C5H16CrN2O4 [P-1, no. 2] by ML-r2SCAN+rVV10 -> hole effective mass m_h* 23.3 m_0
Cd(HSO4)2 [P21/c] by ML-HSE06 -> predicted energy band gap 6.44 eV